At the ML-r2SCAN+rVV10 with HSE06 band edges level, BaS(100) (Fm-3m) on CsPbBr3(010) (Pnma) shows a valence band offset of BaS with respect to CsPbBr3 of -0.51 eV.
At the ML-r2SCAN+rVV10 level, amorphous SiB1.37N1.333 (density 2.682 g/cm³) (remark: a learned potential made the glass) shows a Young's modulus of 224 GPa.